Q: What does ML-r2SCAN meta-GGA give for C6H4CoN4O2 in P212121?
A: The electron effective mass is 17 m_0.

Q: What does ML-r2SCAN+rVV10 give for K₂AcBiS₄ in I4₁/a?
A: The electron effective mass is 0.6 m_0.

Task: estimate the ML-r2SCAN+U result for Rb₂Mn(H₂P₂Ba₇)₂·2H₂O in P1̄.
Answer: electron effective mass 1.4 m_0

Q: What does ML-r2SCAN+rVV10 give for NaTlCl₂ in R3̄m?
A: The electron effective mass is 0.5 m_0.

Q: What does ML-r2SCAN meta-GGA give for Sn2Cu2PuS5 in P1?
A: The electron effective mass is 15 m_0.

Task: estimate the ML-r2SCAN+rVV10 result for AgGaAl₄S₈ in F4̄3m.
Answer: electron effective mass 0.3 m_0

Q: What does ML-r2SCAN+U give for Sr9Mn4Te2O24 in R-3m?
A: The electron effective mass is 6 m_0.

Q: What does ML-r2SCAN meta-GGA give for LiLa₃OsO₆ in R3̄c?
A: The electron effective mass is 2.3 m_0.

Task: estimate the ML-r2SCAN+U result for ZnFePO₆ in P2/m.
Answer: electron effective mass 6 m_0

Q: What does ML-r2SCAN+U give for MnSCl₆ in R3̄?
A: The electron effective mass is 3 m_0.

Q: What does ML-r2SCAN+rVV10 give for C4H7AsO2S2 in Fdd2?
A: The electron effective mass is 3 m_0.

Q: What does ML-r2SCAN+rVV10 give for C30H22As2S6 in P-1?
A: The electron effective mass is 4 m_0.

Task: estimate the ML-r2SCAN+rVV10 result for Sr₈Al₆In₂Se₅S₁₅ in C2/c.
Answer: electron effective mass 0.9 m_0

Task: estimate the ML-r2SCAN+rVV10 result for C5Ca4OS3 in P21/c.
Answer: electron effective mass 1.7 m_0

Q: What does ML-r2SCAN meta-GGA give for Rh(BF₄)F₂ in F4̄3c?
A: The electron effective mass is 3 m_0.

Q: What does ML-r2SCAN meta-GGA give for Y2ZnO4 in Fd-3m?
A: The electron effective mass is 0.4 m_0.

Q: What does ML-r2SCAN+U give for MnCrTeO₆ in C2/c?
A: The electron effective mass is 1.8 m_0.

Q: What does ML-r2SCAN meta-GGA give for Sr₂CaMoO₆ in C2/m?
A: The electron effective mass is 1.1 m_0.

Q: What does ML-r2SCAN+U give for LaSmFe₂Se₆ in C2/m?
A: The electron effective mass is 2.7 m_0.

Q: What does ML-r2SCAN meta-GGA give for Rb6TaAsO8 in P-1?
A: The electron effective mass is 0.5 m_0.

Q: What does ML-r2SCAN+U give for La2LuCoO6 in R-3?
A: The electron effective mass is 1.8 m_0.

Task: estimate the ML-r2SCAN meta-GGA result for Be₁₀O₇N₂ in R3m.
Answer: electron effective mass 0.6 m_0

Q: What does ML-r2SCAN+U give for Ca₃P₄C₂O₁₂ in P2₁/m?
A: The electron effective mass is 1.9 m_0.

Task: estimate the ML-r2SCAN+rVV10 result for NaUO₃Cl in P2₁/m.
Answer: electron effective mass 19 m_0

Task: estimate the ML-r2SCAN meta-GGA result for Ag2AlAsS4 in P1.
Answer: electron effective mass 0.9 m_0

Task: estimate the ML-r2SCAN+rVV10 result for Rb₂SeS₄ in Cc.
Answer: electron effective mass 1.2 m_0

Q: What does ML-r2SCAN+rVV10 give for Ba₄OI₆ in P6₃mc?
A: The electron effective mass is 1.2 m_0.

Q: What does ML-r2SCAN+rVV10 give for NaAl2TaN4 in R-3m?
A: The electron effective mass is 0.5 m_0.

Task: estimate the ML-r2SCAN meta-GGA result for K₂Hf(OH)₆ in R3̄.
Answer: electron effective mass 0.5 m_0

Task: estimate the ML-r2SCAN+rVV10 result for C6H18N4O4 in P21/c.
Answer: electron effective mass 5 m_0

Task: estimate the ML-r2SCAN meta-GGA result for Sr₂AgPuO₆ in I4/m.
Answer: electron effective mass 8 m_0

Task: estimate the ML-HSE06 with spin-orbit coupling where it matters, over all directions result for Ca₂Ge₃O₈ in R3̄m.
Answer: electron effective mass 0.4 m_0